{"compound": "orthorhombic strontium selenate(100) slab", "space_group": "Cmce", "system": "from the bulk band edges", "method": "ML-HSE06 hybrid DFT", "ionisation energy [eV]": 8.91}